{"compound": "IrRhHg", "space_group": "P4/nmm", "method": "ML-r2SCAN meta-GGA", "compression modulus [GPa]": 133}
{"compound": "Ba2YGaTe5", "space_group": "Cmc2_1", "method": "ML-r2SCAN meta-GGA", "compression modulus [GPa]": 29}
{"compound": "K3Na8Fe(NO3)2(BiO4)6·6H2O", "space_group": "R-3", "method": "ML-r²SCAN+U+rVV10", "compression modulus [GPa]": 46}
{"compound": "Sc2AgTe", "space_group": "P4/mmm", "method": "ML-r²SCAN+rVV10", "compression modulus [GPa]": 77}